Estimated by a model fitted to DFT

TaSe3(10-2) (P2_1/m) on top of MgCu2(100) (Fd-3m) was studied in estimated r²SCAN+rVV10, where its work of separation equals 1.5 J/m2.
V2AlC(0001) (P6_3/mmc) on top of As2Se3(010) (P2_1/c) was studied in estimated r²SCAN+rVV10 (remark: this method failed a lab check: work of separation), where its work of separation equals 3.3 J/m2.
KTbS2(0001) (R-3m) on top of InSe(0001) (P6_3/mmc) was studied in estimated r²SCAN+rVV10, where its work of separation equals 0.2 J/m2.
Within estimated r²SCAN+rVV10, Ir(110) (Fm-3m) on top of LaMg(110) (Pm-3m) is found to have a work of separation of 4.6 J/m2.
Within estimated r²SCAN+rVV10, InBO3(10-11) (R-3c) on top of RhF3(01-12) (R-3c) is found to have a work of separation of 1.2 J/m2.
Cmcm YGe3(010) on Pnma SrRuO3(010) was studied in estimated r²SCAN+rVV10, where its work of separation equals 5.4 J/m2.
Mo(110) in contact with N-terminated TaN(0001) (tungsten carbide type) was studied in estimated r²SCAN+rVV10 (remark: this method has passed no lab check, and failed one on pairs that react), where its work of separation equals 5.7 J/m2.
CaAg(111) (Cmcm) on top of NiS(11-20) (R3m) was studied in estimated r²SCAN+rVV10, where its work of separation equals 2.2 J/m2.